# ML estimates for known or invented materials (not first-principles results)

ML-r2SCAN+rVV10 predicts that Cu3Ru2IrP3 [Pnma, no. 62] has an energy of formation of -0.37 eV per atom.
ML-HSEsol predicts that CaMg7Be8Cd16Se32 [P-42m, no. 111] has an energy of formation of -0.95 eV per atom.
ML-r2SCAN+U predicts that Rb2WF7 [C2/c, no. 15] has an energy of formation of -2.97 eV per atom.
ML-r²SCAN predicts that Cu2NiInS4 [I-42m, no. 121] has an energy of formation of -0.48 eV per atom.